Surrogate-model predictions

{"formula": "monoclinic HfO2", "case": "complex of lithium at a hafnium site and magnesium at a hafnium site", "xc": "estimated HSE06", "remark": "shallow levels aren't counted", "-3/-5 charge-state transition energy above the VBM [eV]": 2.49}